Estimates, from a fitted model

compound | ML-estimated Debye temperature [K]
RuHfSb is 251
Pd5Ga2La is 274
IrN (P213) is 398
Bi2Ni2Ba is 160
IrGaNiLa is 213
Zn5Ce2P is 281
VGaCo2Sb2 is 352
cubic Fe1.8Mn0.2 (Pm-3m, #221) is 437